{"compound": "SrCaAs2O7", "space_group": "P21/c", "method": "ML-r²SCAN+U", "lattice vibrational free energy at 298 K [meV per atom]": 38}
{"compound": "calcium iron hydride (Ca2FeH6)", "space_group": "#8", "method": "ML-r²SCAN", "lattice vibrational free energy at 298 K [meV per atom]": 133}
{"compound": "SrBOF3", "space_group": "#14", "method": "ML-r²SCAN", "lattice vibrational free energy at 298 K [meV per atom]": 50}
{"compound": "PuRb2Br6", "space_group": "#225", "method": "ML-r²SCAN+rVV10", "lattice vibrational free energy at 298 K [meV per atom]": -86}
{"compound": "SnSrSe2", "space_group": "#14", "method": "ML-r²SCAN+rVV10", "lattice vibrational free energy at 298 K [meV per atom]": -54}
{"compound": "VTbB4", "space_group": "#55", "method": "ML-r²SCAN", "lattice vibrational free energy at 298 K [meV per atom]": 74}
{"compound": "Ca2LaO6V", "space_group": "#36", "method": "ML-r²SCAN", "lattice vibrational free energy at 298 K [meV per atom]": 32}
{"compound": "Ba5SnAs6Se19", "space_group": "P-3", "method": "ML-r²SCAN+rVV10", "lattice vibrational free energy at 298 K [meV per atom]": -52}
{"compound": "AuTeO3", "space_group": "#62", "method": "ML-r²SCAN+U", "lattice vibrational free energy at 298 K [meV per atom]": 16}
{"compound": "NiGeO3", "space_group": "#15", "method": "ML-r²SCAN", "lattice vibrational free energy at 298 K [meV per atom]": 51}
{"compound": "AlBiSr2S5", "space_group": "#36", "method": "ML-r²SCAN+rVV10", "lattice vibrational free energy at 298 K [meV per atom]": -17}
{"compound": "SbS2F", "space_group": "#15", "method": "ML-r²SCAN", "lattice vibrational free energy at 298 K [meV per atom]": -13}
{"compound": "AgCr2CuO6", "space_group": "R3", "method": "ML-r²SCAN", "lattice vibrational free energy at 298 K [meV per atom]": 37}
{"compound": "MgH2S2O8", "space_group": "#14", "method": "ML-r²SCAN", "lattice vibrational free energy at 298 K [meV per atom]": 110}
{"compound": "BaTiPO7", "space_group": "C2/c", "method": "ML-r²SCAN", "lattice vibrational free energy at 298 K [meV per atom]": 47}
{"compound": "WCr7Be8N16", "space_group": "#12", "method": "ML-r²SCAN", "lattice vibrational free energy at 298 K [meV per atom]": 83}